a-P-Si (28 at.% Si, balance P) was studied in ML-r2SCAN meta-GGA (remark: a learned potential made the glass), where its formation energy per atom equals 0.0 eV/atom. Within ML-r2SCAN+rVV10, amorphous Y64C28O8 at 2.610 g/cm³ (remark: a learned potential made the glass) is found to have a formation energy per atom of -0.5 eV/atom. Within ML-r2SCAN+rVV10, a-Se-Ge-Sb (30 at.% Ge and 6 at.% Sb, balance Se) (remark: a learned potential made the glass) is found to have a formation energy per atom of -0.2 eV/atom. amorphous Ca65Mg35 was studied in ML-r2SCAN meta-GGA (remark: a learned potential made the glass), where its formation energy per atom equals 0.0 eV/atom. Within ML-r2SCAN+rVV10, amorphous Ta41La28Hf18Nb13 oxide (remark: a learned potential made the glass) is found to have a formation energy per atom of -3.4 eV/atom. amorphous aluminum lanthanum strontium oxide (Al0.55La0.4Sr0.05O1.475) was studied in ML-r2SCAN+rVV10 (remark: a learned potential made the glass), where its formation energy per atom equals -3.5 eV/atom. Within ML-r2SCAN+rVV10, a-Sb-Te-Se (32 at.% Te and 28 at.% Se, balance Sb) (remark: a learned potential made the glass) is found to have a formation energy per atom of -0.1 eV/atom. Within ML-r2SCAN+rVV10, amorphous zinc germanium gallium tin oxide (Zn0.33Ge0.23Ga0.23Sn0.21O1.555) (remark: a learned potential made the glass) is found to have a formation energy per atom of -1.8 eV/atom. amorphous titanium silicon aluminum hafnium oxide (Ti0.4Si0.27Al0.26Hf0.07O1.87) was studied in ML-r2SCAN+rVV10 (remark: a learned potential made the glass), where its formation energy per atom equals -3.2 eV/atom. a-Al27.7Si12B6.5O11.3N42.6 was studied in ML-r2SCAN+rVV10 (remark: a learned potential made the glass), where its formation energy per atom equals -1.6 eV/atom. Within ML-r2SCAN+rVV10, a-Ge-Sb-Te (34 at.% Sb and 27 at.% Te, balance Ge) (remark: a learned potential made the glass) is found to have a formation energy per atom of 0.1 eV/atom. amorphous Hf60Zr30Si10 oxide was studied in ML-r2SCAN+rVV10 (remark: a learned potential made the glass), where its formation energy per atom equals -3.6 eV/atom.